Q: What does ML-HSE06 give for F on O's site in MgV2O6 [C2/m] (remark: further charges may be stable)?
A: The ε(+1/0) − E$_{v}$ is 2.24 eV.

Task: estimate the ML-r²SCAN with HSE06 band edges result for Sn on Bi's site in Sr2Bi2O7 [Imma] (remark: further charges may be stable).
Answer: ε(+1/0) − E$_{v}$ 0.53 eV

Q: What does ML-HSE06 give for a S-on-Mo antisite defect in MoSeS (molybdenum sulfide selenide) [P$\bar{6}$m2] (remark: further charges may be stable)?
A: The ε(+1/0) − E$_{v}$ is 0.28 eV.

Task: estimate the ML-r²SCAN with HSE06 band edges result for Mg on the Cu site in Cu$_{2}$CdGeS$_{4}$ (copper cadmium germanium sulfide) [Pmn2$_{1}$] (remark: further charges may be stable).
Answer: ε(+1/0) − E$_{v}$ 1.64 eV

Q: What does ML-r²SCAN with HSE06 band edges give for a Tl monovacancy in LiTlCdO$_{3}$ [P2$_{1}$/m] (remark: further charges may be stable)?
A: The ε(+1/0) − E$_{v}$ is 1.08 eV.

Task: estimate the ML-HSE06 result for Cl on the O site in HfZr$_{3}$O$_{8}$ [P1] (remark: further charges may be stable).
Answer: ε(+1/0) − E$_{v}$ 4.93 eV

Task: estimate the ML-HSE06 result for I on the Te site in Si$_{2}$Te$_{3}$O [Cm] (remark: further charges may be stable).
Answer: ε(+1/0) − E$_{v}$ 1.25 eV

Task: estimate the ML-r²SCAN with HSE06 band edges result for Si on the Ga site in GaBi$_{3}$N$_{4}$ [P$\bar{4}$3m] (remark: further charges may be stable).
Answer: ε(+1/0) − E$_{v}$ 0.93 eV